Provenance: each value below was estimated by a machine-learned model emulating the named method, and none was calculated or measured. Some random noise has been added.

Within ML-estimated r2SCAN, the interfacial segregation energy (energy at the preferred interface site, taking the semiconductor interior as zero) for interstitial Ru at the interface of In on Si(110) (remark: an idealized interface) comes to -1.68 eV.
In this work, the energy of segregation (dopant at the optimal interface site minus dopant in the semiconductor) for ZrB12 (relaxed from COD 8100741) on Si(110) with one Bi atom in place of a host Si atom at the interface (remark: an idealized interface) at the ML-estimated r2SCAN level is -0.4 eV.
ML-estimated r2SCAN predicts the relaxed film-substrate work of separation for a film of In(101) on CrB-type VB(111) with an amount of C equivalent to 1.11 ML at the interface (remark: not checked against measurements) to be about 0.2 J/m2.
In this work, the interface segregation energy (referenced to the dopant inside the semiconductor, negative if the best interface site attracts it) for In at a site normally held by Si at the interface between NbCr2 (relaxed from COD 1524739) and Si(111) (remark: an idealized interface) at the ML-estimated r2SCAN level is -1.5 eV.
ML-estimated HSE06 binding energy (neutral pair relative to its separate neutral parts, positive if bound) for Cr occupying one Zn site immediately neighbouring the Br_S substitutional defect in ZnS (F-43m): 0.4 eV.
The ML-estimated r2SCAN+rVV10 value of the interfacial work of separation (both surfaces relaxed, impurity retained by the one that binds it more strongly) for an overlayer of Au(111) on W2C(111) (ζ-Fe2N structure) with 5.1e14 atoms/cm² of S at the buried interface (remark: this method has passed no lab check, and failed one on pairs that react) is 0.9 J/m2.
Estimated pair binding energy for a vacant Ga site in the first coordination shell of substitutional P on the As site in GaAs (remark: all defects neutral) (ML-estimated HSE06): 0.2 eV.
If ML-estimated r2SCAN+rVV10 is used for TiAl(101) deposited over 10.4 atoms of O per square nanometre on TaB(111) (CrB structure) (remark: this method has passed no lab check, and failed one on pairs that react), the resulting relaxed work of separation (impurity left on the energetically preferred surface) is about 1.62 J/m2.
Estimated relaxed work of separation (cost per unit area of detaching the film, with the impurity on the more favourable face) for rhombohedral MoB2-type MoB2(10-14) coated with AgMg(110), with P at an areal density of 4.3 nm^-2 at the boundary (remark: this method has passed no lab check, and failed one on pairs that react) (ML-estimated r2SCAN+rVV10): 1.4 J/m2.
Density functional theory with ML-estimated r2SCAN puts the minimum segregation energy (interface minus semiconductor interior, at the most favourable site) for an extra C atom between lattice sites sitting between the amorphous Zr0.9Al0.1O1.95 film and the Si(001) surface (remark: an idealized interface; a learned potential made the glass) at about -1.25 eV.
The entry for the Ag-on-Si substitution adjacent to interstitial Zn in SiGe records the ML-estimated HSE06 neutral complex binding energy as 2.3 eV.
